At the ML-r2SCAN level, Co4 N4 Pd1 Th4 (#129) shows a formation energy per atom of -1.1 eV atom⁻¹.
According to ML-r2SCAN, Al1 Cu1 Hf1 Mg1 Pt2 (#157) has a formation energy per atom of -0.8 eV atom⁻¹.